Estimates from a network trained on simulations for known or invented materials (not calculations):

ML-r2SCAN on a learned potential's paths run on hexagonal PdLi2 [P6/mmm, No. 191], lithium interstitial migration, path: the easiest finished: E_m = 0.11 eV
ML-r2SCAN on a learned potential's paths run on trigonal HgLu2O4 [P-3m1, No. 164], mercury interstitial migration, ion charge: 1, path: the easiest finished: E_m = 0.38 eV
ML-r2SCAN on a learned potential's paths run on MgIn2SiN4 [P21], Mg migration by the vacancy mechanism, charge: 3, path: the easiest finished: E_m = 2.70 eV
ML-HSE06 on a learned potential's paths run on Sr2SnO4 [Pnma], Sr migration by the vacancy mechanism, charge: 2, path: the easiest finished: E_m = 1.00 eV
ML-HSE06 on a learned potential's paths run on tetragonal ordered Mg0.5Cd0.5Te [P-4m2, No. 115], V_{Cd} migration, ion charge: 2, path: the easiest finished: E_m = 0.89 eV
ML-r2SCAN on a learned potential's paths run on triclinic SnIn2O5 [P1, No. 1], V_{O} migration, ion charge: 2, path: the easiest finished: E_m = 0.80 eV
ML-r2SCAN on a learned potential's paths run on cubic Ni3Ta3N [Fd-3m, No. 227], V_{N} migration, path: the easiest finished: E_m = 3.22 eV
ML-HSE06 on a learned potential's paths run on Ni2Ti3O8 [P4332], Ni migration by the interstitial mechanism, charge: 2, path: the easiest finished: E_m = 2.11 eV
ML-r2SCAN+U on a learned potential's paths run on monoclinic WYbO4 [C2/m, No. 12], V_{O} migration, ion charge: -2, path: the easiest finished: E_m = 0.83 eV
ML-r2SCAN on a learned potential's paths run on orthorhombic AcSi3N5 [P2_12_12_1, No. 19], V_{Ac} migration, ion charge: 3, path: the easiest finished: E_m = 3.03 eV
ML-r2SCAN+U on a learned potential's paths run on orthorhombic GdAlB2O6 [Ibam, No. 72], oxygen interstitial migration, ion charge: -2, path: the easiest finished: E_m = 0.86 eV
ML-r2SCAN on a learned potential's paths run on orthorhombic Y6TlS4 [Cmcm, No. 63], V_{Tl} migration, path: the easiest finished: E_m = 2.04 eV
ML-HSE06 on a learned potential's paths run on LaY15O24 [C2], O migration by the interstitial mechanism, path: the easiest finished: E_m = 1.25 eV
ML-r2SCAN on a learned potential's paths run on cubic CuV3 [Pm-3m, No. 221], vanadium interstitial migration, path: the easiest finished: E_m = 0.14 eV
ML-r2SCAN on a learned potential's paths run on trigonal Ta2Ge [P-3m1, No. 164], V_{Ta} migration, path: the easiest finished: E_m = 2.14 eV
ML-HSE06 on a learned potential's paths run on cubic AlCu3O6 [Ia-3, No. 206], V_{O} migration, ion charge: -2, path: the easiest finished: E_m = 1.10 eV